Surrogate-model predictions

P63/mmc BN(0001) on Fm-3m LiI(111) by ML-r²SCAN+rVV10 => work of separation 0.27 J/m²
I4/mcm Ni2B(110) on I4/mcm TlInTe2(110) by ML-r²SCAN+rVV10 (remark: this method failed a lab check: work of separation) => work of separation 2.24 J/m²
Ge(100)/SnO(001) stack by ML-r²SCAN+rVV10 => work of separation 0.66 J/m²
RbO(001)/NaHoS2(10-14) stack by ML-r²SCAN+rVV10 => work of separation 0.26 J/m²
F-43m AgI(110) on Pnma BaBr2(100) by ML-r²SCAN+rVV10 => work of separation 0.25 J/m²
P-31m Ta2N(10-10) on I4/mcm Ba3SiO5(001) by ML-r²SCAN+rVV10 (remark: this method failed a lab check: work of separation) => work of separation 1.66 J/m²
Nb3Si2(110)/FePt(101) stack by ML-r²SCAN+rVV10 => work of separation 4.22 J/m²
MnPd(110)/AlInP2(100) [zincblende (110)] stack by ML-r²SCAN+rVV10 (remark: this method failed a lab check: work of separation) => work of separation 1.93 J/m²
P4/mmm FePt(100) on P21/c Sr2B2O5(001) by ML-r²SCAN+rVV10 (remark: this method failed a lab check: work of separation) => work of separation 1.32 J/m²
Rh(110)/Nb3Sn(100) stack by ML-r²SCAN+rVV10 => work of separation 5.63 J/m²
Sc2C(01-11)/WSi2(110) stack by ML-r²SCAN+rVV10 => work of separation 3.02 J/m²
HfB2(10-11)/CuRhO2(01-12) stack by ML-r²SCAN+rVV10 (remark: this method failed a lab check: work of separation) => work of separation 3.09 J/m²
ScGe(010)/Sr2SnS4(010) stack by ML-r²SCAN+rVV10 (remark: this method failed a lab check: work of separation) => work of separation 0.94 J/m²
Rh(111)/Li2O(111) stack by ML-r²SCAN+rVV10 (remark: this method failed a lab check: work of separation) => work of separation 0.89 J/m²
YB2(11-20)/PtSn(10-11) stack by ML-r²SCAN+rVV10 => work of separation 2.98 J/m²
VH2(110)/PtTe2(0001) stack by ML-r²SCAN+rVV10 => work of separation 1.22 J/m²
Pm-3m Pd3Sn(110) on P21/m ZrTe3(10-1) by ML-r²SCAN+rVV10 => work of separation 2.04 J/m²
IrGe(101)/TaB(010) stack by ML-r²SCAN+rVV10 => work of separation 4.89 J/m²
NbB(010)/K2O(111) stack by ML-r²SCAN+rVV10 (remark: this method failed a lab check: work of separation) => work of separation 0.36 J/m²
Er(0001)/NiB(111) stack by ML-r²SCAN+rVV10 => work of separation 3.8 J/m²
CoSn2(101)/CaCl2(010) stack by ML-r²SCAN+rVV10 (remark: this method failed a lab check: work of separation) => work of separation 0.27 J/m²
TaN(001) (rock salt type) with a Ca(111) overlayer by ML-r²SCAN+rVV10 (remark: this method has passed no lab check, and failed one on pairs that react) => work of separation 1.53 J/m²
Pm-3n Cr3Si(100) on Pm-3m LaMg(100) by ML-r²SCAN+rVV10 => work of separation 2.88 J/m²
La10Si8O3(10-10)/In(110) stack by ML-r²SCAN+rVV10 => work of separation 1.58 J/m²